A fitted model's guesses.

When the interface of InAs1−xPx (x = 0.875) with InxAl1−xAs (x = 0.8125) on a (001) In0.8125Al0.1875As substrate is calculated with ML-HSE06 + SOC (remark: this method failed a lab check), the electron barrier from the first layer into the second is -0.2 eV. When AlAs/Al0.0625Ga0.9375Sb on GaSb(001) is calculated with ML-HSE06 + SOC (remark: this method failed a lab check), the electron barrier from the first layer into the second is 0.2 eV.